Estimates, from a fitted model

For each compound: ML-estimated isotropic shear modulus [GPa]; ML-estimated Young's modulus [GPa]; ML-estimated mean atomic volume [Å³]
MnAl2 is 72, 180, 14.2
Ce0.4Nd0.6O1.9 is 73, 190, 14.0
CsCuF3 (Pm-3m, cubic) is 21.0, 55, 16.2
Ti2CSe is 108, 260, 13.4
Fe2.925Ca0.081Mg0.069Al1.9Si2.9Ge0.1O12 is 94, 230, 9.6
Co3N2 is 76, 200, 9.4
DyRu2B2C is 83, 220, 12.1
Er2Ni2Sb is 37.6, 100, 19.5